Estimated by a model fitted to DFT

| compound | theory | remark | work of separation [J/m²] |
|---|---|---|---|
| film of R-3m KHoS2(10-11) on Fm-3m MgSe(100) | ML-estimated r²SCAN+rVV10 | - | 0.37 |
| P4/nmm CaHCl(001) on I41/a CaMoO4(101) | ML-estimated r²SCAN+rVV10 | - | 0.26 |
| Cmcm Zr3AlN(010) on Fm-3m LaBi(100) | ML-estimated r²SCAN+rVV10 | - | 1.98 |
| film of R-3c InF3(0001) on R-3c FeBO3(0001) | ML-estimated r²SCAN+rVV10 | - | 0.64 |
| film of P6/mmm YSi2(10-10) on C2/m Al2O3(100) | ML-estimated r²SCAN+rVV10 | this method failed a lab check: work of separation | 0.42 |
| film of P-6m2 WN(10-10) on Pmmm KAuO2(011) | ML-estimated r²SCAN+rVV10 | this method failed a lab check: work of separation | 0.95 |
| Al(001) on ScPO4(100) (zircon structure) | ML-estimated r²SCAN+rVV10 | this method failed a lab check: a work of adhesion's change between two substrates | 0.58 |
| film of Fm-3m Al(100) on I-42m Cu2CdSiTe4(103) | ML-estimated r²SCAN+rVV10 | this method failed a lab check: work of separation | 0.83 |